ML-r²SCAN gives a film of RhSn2 on Si(001) an interfacial energy per unit area (γ_int) of 0.70 J/m^2. ML-r²SCAN predicts that a film of MoN on AlGaAs2(001) has an interfacial energy per unit area (γ_int) of -2.70 J/m^2. ML-r²SCAN predicts that a film of Li on c-BN(001) has an interfacial energy per unit area (γ_int) of 2.37 J/m^2. ML-r²SCAN gives a film of Au3Cu on GaAs(001) an interfacial energy per unit area (γ_int) of 0.64 J/m^2. ML-r²SCAN predicts that a film of Sc3Si5 on InGaP2(001) has an interfacial energy per unit area (γ_int) of -0.02 J/m^2. ML-r²SCAN predicts that SrGe on c-BN(110) has an interfacial energy per unit area (γ_int) of 3.01 J/m^2. ML-r²SCAN gives a film of Pd2Ge on c-BN(001) an interfacial energy per unit area (γ_int) of 5.06 J/m^2. ML-r²SCAN predicts that a film of ScGa3 on AlAs(001) has an interfacial energy per unit area (γ_int) of 0.34 J/m^2. ML-r²SCAN gives a film of VSi2 on H-terminated diamond(001) an interfacial energy per unit area (γ_int) of 2.35 J/m^2. ML-r²SCAN predicts that a film of CoSi on GaP(001) has an interfacial energy per unit area (γ_int) of 1.81 J/m^2. ML-r²SCAN predicts that a film of PtAl2 on BeTe(001) has an interfacial energy per unit area (γ_int) of 1.01 J/m^2. ML-r²SCAN predicts that a film of Au5Sn on diamond(001) has an interfacial energy per unit area (γ_int) of 4.20 J/m^2. ML-r²SCAN gives a film of ZrVSi on ZnO(0001) an interfacial energy per unit area (γ_int) of -2.84 J/m^2. ML-r²SCAN predicts that a film of Y2Au on Cd2SeTe(110) has an interfacial energy per unit area (γ_int) of -1.52 J/m^2. ML-r²SCAN gives a film of Pt3Pb on BAs(001) an interfacial energy per unit area (γ_int) of -0.16 J/m^2. ML-r²SCAN predicts that CaAl2 on SiGe(110) has an interfacial energy per unit area (γ_int) of 0.43 J/m^2. ML-r²SCAN gives a film of YGa2 on InAs(001) an interfacial energy per unit area (γ_int) of -0.04 J/m^2. ML-r²SCAN predicts that a film of TiCr2 on Ge(001) has an interfacial energy per unit area (γ_int) of 0.39 J/m^2. ML-r²SCAN predicts that Dy on AlN(10-10) has an interfacial energy per unit area (γ_int) of 0.37 J/m^2. ML-r²SCAN predicts that a film of Dy on ZnO(000-1) has an interfacial energy per unit area (γ_int) of -7.10 J/m^2. ML-r²SCAN gives a film of ScNi2Ga on BeTe(001) an interfacial energy per unit area (γ_int) of 0.01 J/m^2. ML-r²SCAN predicts that a film of TiN on Si(001) has an interfacial energy per unit area (γ_int) of 2.00 J/m^2. ML-r²SCAN gives Ti2AlC on AlGaSb2(001) an interfacial energy per unit area (γ_int) of 0.67 J/m^2. ML-r²SCAN predicts that a film of TiAl2 on CdZnTe2(110) has an interfacial energy per unit area (γ_int) of 1.06 J/m^2. ML-r²SCAN predicts that a film of Ti3Sb on GaP(001) has an interfacial energy per unit area (γ_int) of -0.33 J/m^2. ML-r²SCAN gives NbZn3 on ZnTe(110) an interfacial energy per unit area (γ_int) of 1.14 J/m^2. ML-r²SCAN predicts that a film of Hf3Si2 on GaAs(001) has an interfacial energy per unit area (γ_int) of 0.52 J/m^2. ML-r²SCAN predicts that VB on GaP(001) has an interfacial energy per unit area (γ_int) of 1.83 J/m^2. ML-r²SCAN gives a film of YSe on CdS(0001) an interfacial energy per unit area (γ_int) of -1.49 J/m^2. ML-r²SCAN predicts that a film of NiSi2 on O-terminated diamond(001) has an interfacial energy per unit area (γ_int) of -2.25 J/m^2. ML-r²SCAN predicts that a film of Yb on Ge(001) has an interfacial energy per unit area (γ_int) of -1.82 J/m^2. ML-r²SCAN gives a film of Ti2Ga on Ga2AsP(001) an interfacial energy per unit area (γ_int) of 0.26 J/m^2.